C9 Na10 O4 in P-1 was studied in ML-r2SCAN+rVV10 shifted to the HSE06 gap, where its double refraction for 589 nm light equals 0.4.
C11H11AgNO7 in P-1 was studied in ML-r2SCAN+rVV10 shifted to the HSE06 gap, where its double refraction for 589 nm light equals 0.5.
K4PdTe5 in I4 was studied in ML-r2SCAN shifted to the HSE06 gap, where its double refraction for 589 nm light equals 1.4.
ordered Ba0.75Ca0.25Po in Cmmm was studied in ML-r2SCAN+rVV10 shifted to the HSE06 gap, where its double refraction for 589 nm light equals 0.008.
Within ML-r2SCAN shifted to the HSE06 gap, K3BAs2 in R-3c is found to have a double refraction for 589 nm light of 1.1.
Within ML-r2SCAN+U shifted to the HSE06 gap, F2 Ga1 In1 O1 in P4/mmm is found to have a double refraction for 589 nm light of 0.15.
Ga1 H6 Y1 in R-3m was studied in ML-r2SCAN shifted to the HSE06 gap, where its double refraction for 589 nm light equals 0.05.
Within ML-r2SCAN shifted to the HSE06 gap, ordered Rb0.5Na0.5SmSiCO6 in C2/c is found to have a double refraction for 589 nm light of 0.06.
Dy2BaS4 in I-42d was studied in ML-r2SCAN shifted to the HSE06 gap, where its double refraction for 589 nm light equals 0.03.
Hf2 O12 P2 W1 in Pbcn was studied in ML-r2SCAN shifted to the HSE06 gap, where its double refraction for 589 nm light equals 0.015.
Cl6 Rb2 Rh1 Tl1 in R-3 was studied in ML-r2SCAN+rVV10 shifted to the HSE06 gap, where its double refraction for 589 nm light equals 0.020.
Within ML-r2SCAN shifted to the HSE06 gap, Rb5BiF8 in I-4 is found to have a double refraction for 589 nm light of 0.004.
Cl4 Cu2 K1 Tl1 in I222 was studied in ML-r2SCAN shifted to the HSE06 gap + spin-orbit coupling, where its double refraction for 589 nm light equals 0.03.
Within ML-r2SCAN+rVV10 shifted to the HSE06 gap, Au1 O2 Pr1 in R-3m is found to have a double refraction for 589 nm light of 0.13.
O2 Pb1 Se2 Sn1 in Cmce was studied in ML-r2SCAN+rVV10 shifted to the HSE06 gap, where its double refraction for 589 nm light equals 0.5.
KPSeO6 in P312 was studied in ML-r2SCAN shifted to the HSE06 gap, where its double refraction for 589 nm light equals 0.11.
Within ML-r2SCAN+rVV10 shifted to the HSE06 gap, Ge14H14FNO4 in P-1 is found to have a double refraction for 589 nm light of 0.24.
As2 Ba3 F1 in C2/c was studied in ML-r2SCAN+rVV10 shifted to the HSE06 gap, where its double refraction for 589 nm light equals 0.5.
Within ML-r2SCAN+rVV10 shifted to the HSE06 gap, La1 Np1 Rb2 Se4 in P2/m is found to have a double refraction for 589 nm light of 0.5.
YBO4 in C2/c was studied in ML-r2SCAN+U shifted to the HSE06 gap, where its double refraction for 589 nm light equals 0.15.
Ba1 Ca2 Se4 Sn1 in P2/m was studied in ML-r2SCAN+rVV10 shifted to the HSE06 gap, where its double refraction for 589 nm light equals 0.08.
Bi6 S13 Sr4 in P21/m was studied in ML-r2SCAN+rVV10 shifted to the HSE06 gap, where its double refraction for 589 nm light equals 0.3.
Within ML-r2SCAN+U shifted to the HSE06 gap, Cu1 Ge2 O6 Zn1 in C2/c is found to have a double refraction for 589 nm light of 0.08.
Within ML-r2SCAN+rVV10 shifted to the HSE06 gap, LiAgF4 in Cmc21 is found to have a double refraction for 589 nm light of 0.3.
Within ML-r2SCAN+rVV10 shifted to the HSE06 gap, FrKTiTe3 in C2/m is found to have a double refraction for 589 nm light of 0.7.
Ni1 O6 Sn1 Te1 in P1 was studied in ML-r2SCAN shifted to the HSE06 gap, where its double refraction for 589 nm light equals 0.06.
Within ML-r2SCAN shifted to the HSE06 gap, La2 Mg2 O7 Si1 in P-421m is found to have a double refraction for 589 nm light of 0.018.
Ag1 Al1 Ba1 Te3 in P21/m was studied in ML-r2SCAN+rVV10 shifted to the HSE06 gap, where its double refraction for 589 nm light equals 0.3.
Within ML-r2SCAN+U shifted to the HSE06 gap, Co1 O4 Zn2 in I-42d is found to have a double refraction for 589 nm light of 0.16.
Within ML-r2SCAN+rVV10 shifted to the HSE06 gap, Ga1 K1 Po2 in I4/mcm is found to have a double refraction for 589 nm light of 0.8.
Li1 Mg2 Se4 Y1 in P2/m was studied in ML-r2SCAN shifted to the HSE06 gap, where its double refraction for 589 nm light equals 0.07.
F1 H10 I1 N2 Si12 in P-1 was studied in ML-r2SCAN+rVV10 shifted to the HSE06 gap, where its double refraction for 589 nm light equals 0.4.